Predictions of a model fitted to DFT (not first-principles results)

Compound; Symmetry; Method; Bulk modulus B0 [GPa]
Ni-Cu-Ag compound NiCuAg5; P4/mmm; ML-r²SCAN; 114
Co4Pt3Pd; P4/mmm; ML-r²SCAN; 219
La2AlCrO6 (lanthanum aluminum chromium oxide); R3; ML-r2SCAN+U; 183
Pt-Ni-Ga compound Pt2NiGa; Fmmm; ML-r²SCAN; 220